Predictions of a model fitted to DFT for materials that may not exist:

formula; space group; method; result
CeSi3O8; P1; ML-DFT-r2SCAN; wavenumber ν̃ of the most intense IR line 973 cm⁻¹
NiRh3S8; C2/m; ML-r²SCAN+rVV10; absorptive part ε2 of the complex permittivity for 633 nm light 14.4
Sr2PdGe; Amm2; ML-DFT-r2SCAN; root-mean-square Fermi velocity 4.40 ×10⁵ m/s
InFe4Be8; I4/mmm; ML-DFT-r2SCAN; E_coh 3.98 eV/atom